Estimates, from a fitted model

By comparison, the ML-estimated formation enthalpy of Na2RuF6 (sodium ruthenium fluoride) (space group P4_2/mnm) is -2.48 eV/atom.

Thanks — so Mo3Sb3.9Te3.1 has an ML-estimated C_11 of 173 GPa, right?

Zr2GaO (zirconium gallium oxide) has a room-temperature ML-estimated modulus of rigidity of 69 GPa.

Chapter 3 focuses on AsH5C6BrN, with an ML-estimated average volume per atom of 12.39 Å³.